ML estimates for real and hypothetical materials (not first-principles results):

Q: What does ML-HSE06 give for Cs2LiCo(CN)6 (space group Fm-3m, #225)?
A: The predicted band gap is 7.0 eV.

Task: estimate the ML-HSE06 result for C5H10Fe2O (space group Cc, #9).
Answer: predicted band gap 4.2 eV

Task: estimate the ML-HSE06 result for NaTa2Cl3O4 (space group Cmcm, #63).
Answer: predicted band gap 4.0 eV

Q: What does ML-HSE06 give for Al15WSe16S8 (space group Cm, #8)?
A: The predicted band gap is 1.9 eV.

Task: estimate the ML-HSE06 result for LiCaSi2O6 (space group P21/c).
Answer: predicted band gap 3.3 eV

Task: estimate the ML-HSE06 result for Y2PoSe2 (space group P4/n).
Answer: predicted band gap 1.8 eV

Q: What does ML-HSE06 give for La3Cr3NbN8 (space group R-3m, #166)?
A: The predicted band gap is 0.0 eV.

Task: estimate the ML-HSE06 result for La2SnO2S3 (space group Pnma, #62).
Answer: predicted band gap 2.8 eV

Q: What does ML-HSE06 give for U5BiAs4 (space group I4/mmm)?
A: The predicted band gap is 0.0 eV.

Q: What does ML-HSE06 give for silver bismuth tetraiodide (space group P4122, #91)?
A: The predicted band gap is 2.6 eV.

Task: estimate the ML-HSE06+D3 result for KRbLiGaAs2 (space group C2/m, #12).
Answer: predicted band gap 1.5 eV

Q: What does ML-HSE06 give for Na4Li2Np3Sb3P12 (space group Pm)?
A: The predicted band gap is 0.3 eV.

Q: What does ML-HSE06 give for (VO)2(PO4)2·H2O (space group P-1, #2)?
A: The predicted band gap is 3.2 eV.

Q: What does an ML model of an optimally tuned hybrid with spin-orbit coupling give for Hg2SiTe4 (space group I-42m)?
A: The predicted band gap is 1.3 eV.

Q: What does ML-HSE06 give for Ba6Te2Se3S (space group C2/m, #12)?
A: The predicted band gap is 2.4 eV.

Task: estimate the ML-HSE06 result for Ba2YPaO6 (space group Fm-3m, #225).
Answer: predicted band gap 5.4 eV